Surrogate-model predictions

monoclinic HfO2 (space group P21/c), As at a site normally held by Hf with Y occupying one Hf site as its nearest neighbour by estimated HSE06 (remark: shallow levels aren't counted) => transition level above valence band (0/-2) 3.52 eV
diamond cubic Si (space group Fd-3m), S_Si substitution paired with a cobalt interstitial by ML-estimated HSE06 => binding energy for S_Si(0) + Co_i(0) → S_Si–Co_i(0) 0.98 eV
zinc-blende InP, complex of Ga at an In site and a Nb atom occupying an In site by estimated HSE06 => complex binding energy, Ga_In(0) + Nb_In(+1) → Ga_In–Nb_In(+1) 0.01 eV
bixbyite In2O3, Ag on In's site next to W on In's site by ML-HSE06 => binding energy (positive if they attract) (Ag_In(-2) + W_In(+3) → Ag_In–W_In(+1)) 2.44 eV
Co, substitutional B on the Co sublattice diffusing with a Co vacancy, hcp by ML-estimated r2SCAN => migration energy 0.72 eV
B1 MgO, F at an interstitial site as a nearest neighbour of B on the Mg sublattice by estimated HSE06 => binding energy when E_F lies at the valence band's top 0.9 eV
hexagonal La2O3 (space group P-3m1), O vacancy beside Li replacing a La atom by ML-predicted HSE06 => binding energy (positive if they attract) (between neutral defects) 6.45 eV
Y3Al5O12 (space group Ia-3d), interstitial Be diffusion, garnet, charge +2 by surrogate r2SCAN => migration barrier 0.77 eV
h-BN (space group P63/mmc), Hf-on-B substitution immediately neighbouring Be at a site normally held by B by ML-predicted HSE06 (remark: shallow levels aren't counted) => ε(-1/-2) referenced to the valence band edge 5.14 eV
germanium, complex of Si at a site normally held by Ge and Te substituting for Ge at nearest-neighbour separation by ML-estimated HSE06 => binding energy (positive if they attract) (between neutral defects) -0.08 eV
sapphire (Al2O3), Ga on the Al site paired with substitutional La on the Al sublattice by ML-predicted HSE06 => binding energy of the complex formed via Ga_Al(0) + La_Al(+2) → Ga_Al–La_Al(+2) 0.18 eV
GaP (space group F-43m), Be migration by the interstitial mechanism, zinc-blende, charge +2 by surrogate r2SCAN => diffusion barrier 0.81 eV
WSe$_{2}$ (space group P6$_{3}$/mmc), diffusion of interstitial vanadium, bulk 2H, +2 charge state by ML-estimated r2SCAN => migration barrier 1.43 eV
3C-SiC, Cu on the Si sublattice next to interstitial Cr by ML-estimated HSE06 => equilibrium binding energy at the conduction band's bottom 2.71 eV
orthorhombic NiSi, Mn_Si-V_Si pair by surrogate r2SCAN => diffusion barrier 1.75 eV
InGaZnO4 (space group P2/m), 1NN complex of Na at a site normally held by In with the O_i defect, an ordered alloy by estimated HSE06 => complex binding energy for total charge -2 0.42 eV
β-Si3N4, extra, interstitial Si atom beside a S atom occupying a N site by ML-estimated HSE06 (remark: shallow levels aren't counted) => transition level below conduction band (+1/0) 2.25 eV
zinc blende SiGe, vanadium in an interstitial position complexed with vanadium incorporated on the Ge sublattice, modeled as an ordered alloy by estimated hybrid DFT (HSE06) (remark: shallow levels aren't counted) => transition level above valence band (+2/+1) 0.05 eV
diamond (C), Au on C's site next to Mg on C's site by ML-estimated HSE06 => binding energy (positive if they attract) (Au_C(0) + Mg_C(0) → Au_C–Mg_C(0)) 6.73 eV
HfZrO4 (space group Pc), Be substituting for Hf next to Mn substituting for Zr, an ordered alloy by surrogate HSE06 => binding energy with the Fermi level at mid-gap 0.04 eV
ZrO2 (space group P42/nmc), interstitial calcium diffusion, tetragonal, charge +2 by estimated r2SCAN => rate-limiting migration barrier 1.98 eV
wurtzite AlN, Nb_Al substitutional defect next to one Ga atom in place of a host Al atom by ML-HSE06 (remark: shallow levels aren't counted) => transition level for 0/-1 relative to the VBM 5.25 eV
β-Ga2O3, Ti-on-Ga substitution in the first coordination shell of Cd on the Ga sublattice by ML-predicted HSE06 (remark: shallow levels aren't counted) => thermodynamic 0/-1 level above the valence band 4.08 eV
Y2O3, S on interstitial sites in charge state +2, bixbyite by ML-predicted r2SCAN => hopping barrier for long-range diffusion 1.65 eV